Estimates, from a fitted model

For each compound: ML-estimated formation enthalpy per atom [eV/atom]; ML-estimated highest optical phonon frequency [cm⁻¹]
cesium lithium lanthanum chloride = -2.5 270
KPrAg6Ge6O17 = -1.6 870
Pb3SeO6 = -1.1 820
MgNa4Cl2O2 = -2.1 490
S3Pb5 = -0.36 220
BaP6 (P2_1/m) = -0.48 530
yttrium difluoride = -3.7 400
AgCeCs2Cl6 = -2.2 250
Cr3Ge7 = -0.03 270
NbAl1.1Cu0.9 = -0.38 420
EuH4MoO6 (C2/c) = -1.9 2400
LiBiCl4 = -1.4 330
tricalcium dibismuthide = -1.0 200
cerium(IV) germanate = -2.8 760
LaEuO3 = -3.6 540
Sn2LuPrO7 = -2.9 750
BiSe3O10 = -0.79 950
Fe2.28Cr0.72O4 = -1.8 670
Br3N = 0.20 790
K3Al8Ga2F33 = -3.7 740
Pb2SnCa2 (Fdd2) = -0.57 180
Mo0.43Ta0.57Se2 = -0.8 310
Cs6Cd5Cl16 = -1.8 240
RhBiO3 (Pnma) = -1.1 620